Estimates from a network trained on simulations

At the ML-r2SCAN level, amorphous Sn74Ga16In10 oxide (remark: a learned potential made the glass) shows a DC dielectric constant of 14. According to ML-r²SCAN with HSE06 band edges, fluorine replacing selenium in Al₄C₂SeS (I4̄) (in the growth regime where the defect forms most readily) (remark: further charges may be stable) has a formation energy with the Fermi level at midgap of 1.0 eV.